ML estimates for real and hypothetical materials (not first-principles results):

We ran ML-r2SCAN+rVV10 on P6_3/mcm Nb5N6 (0001)/P3_221 SiO2 (10-10) (remark: this method failed a lab check) and found that its work of separation is 2.8 J/m². We ran ML-r2SCAN with HSE06 band edges on Cl replacing O (Cl_O) in lanthanum gallium oxide (LaGaO3) (space group R-3c, no. 167) (at the allowed chemical potentials that minimize its formation energy) (remark: further charges may be stable) and found that its formation energy with Fermi level in mid gap is 2.8 eV. When YInO3/SrSnO3 on AgNbO3(001) is calculated with an ML model of a dielectric-dependent hybrid with spin–orbit coupling (remark: this method failed a lab check), the electron barrier from the first layer into the second is -1.2 eV. We ran ML-r2SCAN meta-GGA on the CrB2/In2AsP (001) metal-semiconductor junction and found that its interface energy is 1.6 J/m². We ran ML-r2SCAN meta-GGA on a-HfO2 with a Mn3Ti metal gate (remark: a learned potential made the glass) and found that its unrelaxed work of separation is 3.5 J/m². We ran ML-r2SCAN with HSE06 band edges on O vacancy in LaYO3 (space group Pnma) (in the growth that favours it most) (remark: further charges may be stable) and found that its formation energy with Fermi level in mid gap is -0.6 eV. When Cl replacing Se (Cl_Se) in Ca2SiSe4 (space group P2_1/m, no. 11) (at the allowed chemical potentials that minimize its formation energy) is calculated with ML-r2SCAN+rVV10 with HSE06 band edges (remark: further charges may be stable), the formation energy with Fermi level in mid gap is 1.3 eV. We ran ML-r2SCAN meta-GGA on the La-Ba-Al compound LaBaAl (space group Imm2, no. 44) and found that its plasma frequency is 1.4 eV. When the indium–zirconium anti-site defect pair in Zr-Ga-In compound ZrGa9In2 (space group R-3m, no. 166) (charge: 0) is calculated with ML-r2SCAN meta-GGA, the energy to exchange two nearby atoms is 1.1 eV. When the (20-21) surface of magnesium cobalt germanide MgCoGe (space group P-6m2, no. 187) is calculated with ML-r2SCAN meta-GGA, the surface energy is 1.2 J/m². When diboron trioxide (B2O3) (space group P3_1, no. 144) is calculated with ML-r2SCAN meta-GGA, the formation energy is -2.5 eV per atom. We ran ML-HSE06 hybrid DFT on N on O's site in Ba2SiO4 (space group Pnma) (remark: further charges may be stable) and found that its transition level above valence band (0/-1) is 2.7 eV. We ran ML-r2SCAN+rVV10 on P4/mmm TiAlN2 (001) [rock salt (100)]/I4/mmm Ba4As2O (001), fit 3 (remark: this method failed a lab check) and found that its work of separation is 0.8 J/m². When amorphous Si67Al33 oxynitride with 23% N is calculated with ML-r2SCAN+rVV10 (remark: a learned potential made the glass), the density is 2.7 g/cm³. When the I-42d AgInTe2 (001)/Fd-3m Si (111) heterojunction, fit 3 is calculated with ML-r2SCAN+rVV10 with HSE06 band edges, the valence offset (film less substrate) is 0.2 eV. When the (114) surface of calcium rhodium nitride Ca2RhN2 (space group I4/mmm, no. 139) is calculated with ML-r2SCAN+rVV10, the work function is 2.9 eV. When non-crystalline Se-As-Ge (24 at.% As and 17 at.% Ge, balance Se) is calculated with ML-HSE06 hybrid DFT (remark: a learned potential made the glass), the predicted gap without tail states is 2.2 eV. When the zirconium copper germanide ZrCuGe (space group Pnma, no. 62) is calculated with ML-r2SCAN meta-GGA, the predicted band gap is 0.0 eV. When the (110) surface of Zr-Nb-Al compound Zr2NbAl (space group Fm-3m, no. 225) is calculated with ML-r2SCAN meta-GGA, the work function is 4.2 eV. When non-crystalline aluminum tantalum silicon oxide (Ta/(Al+Ta+Si) = 0.15, Si/(Al+Ta+Si) = 0.12) is calculated with ML-r2SCAN meta-GGA (remark: a learned potential made the glass), the formation energy is -3.1 eV/atom. We ran ML-HSE06 hybrid DFT on Sr7W16BiO48 (space group P1) and found that its predicted band gap is 1.4 eV. We ran ML-r2SCAN+rVV10 on Co (0001) bonded to SnO2 (110) (rutile type) (remark: this method failed a lab check) and found that its work of separation is 1.9 J/m². When F on S's site in Cu2HgGeSeS3 (space group Cm) is calculated with ML-DD-RSH-CAM (remark: further charges may be stable), the transition level above valence band (+1/0) is 1.3 eV. We ran ML-r2SCAN meta-GGA on the lithium cadmium gallium selenide LiCd2GaSe4 (space group Pmn2_1, no. 31) and found that its mean electron effective mass is 0.17 electron masses. We ran ML-r2SCAN meta-GGA on a-HfO2 with a Bi3Pt metal gate (remark: a learned potential made the glass; this method failed a lab check) and found that its effective work function is 4.4 eV. We ran ML-r2SCAN0 on Sr3B6O11F2 (space group R-3) (remark: without LO-TO splitting) and found that its highest zone-center phonon frequency is 1488 cm⁻¹. When amorphous Hf67Al12Nb11B10 oxynitride with 60% N is calculated with ML-r2SCAN+rVV10 (remark: a learned potential made the glass), the formation energy is -2.3 eV/atom. When Ca2Co3Ag12PdAu10 (space group Pnnm, no. 58) is calculated with ML-r2SCAN meta-GGA, the plasma frequency is 3.9 eV. We ran ML-r2SCAN meta-GGA on the (001) surface of Fe-Pd-Au compound FePd4Au (space group Pmmm, no. 47) and found that its work function is 5.0 eV. When AuGeAsTe (space group R3m, no. 160) is calculated with ML-r2SCAN+rVV10, the shear modulus is 14 GPa. We ran ML-HSE06 with spin–orbit coupling on the junction between In0.6875Ga0.3125As and InAs0.25P0.75, pseudomorphic on In0.5Al0.5As(001) (remark: this method failed a lab check) and found that its hole barrier from the first layer into the second is 0.3 eV. We ran ML-r2SCAN+U on the (1-11) surface of barium dysprosium molybdenum oxide Ba2DyMoO6 (space group P-1, no. 2) and found that its surface energy is 1.1 J/m².